Output of a DFT surrogate for known or invented materials (not simulated directly):

[ML-r2SCAN+rVV10 and r2SCAN] BaGaAlTe4 (space group P4/nbm): polaron-renormalized hole effective mass = 0.79 m_e
[ML-r2SCAN] MnFe2Pt9 (space group P4/mmm): worst-axis resistivity scaling figure of merit ρ_0 × λ = 13.2 ×10⁻¹⁶ Ω m²
[ML-r2SCAN] Ba3PdAu (space group P-1): cohesion energy calculated with SO coupling = 3.30 eV atom⁻¹
[ML-r2SCAN+rVV10] CuIrTe4 (space group C2/m): shear-wave speed c_s = 1.89 km s⁻¹
[ML-r2SCAN+rVV10] Th2Sc2CdSi2Sb (space group P-1): Poisson ratio = 0.274
[ML-r2SCAN] La9Al9Ge7Rh21Au (space group Pm): atomic volume = 18.2 Å³ per atom
[ML-r2SCAN] La2AlCoO6 (space group Fm-3m): elastic tensor component C44 = 143.0 GPa
[ML-r2SCAN+rVV10] KScGeCl6 (space group P-31c): slope of E_g versus pressure = -25 meV/GPa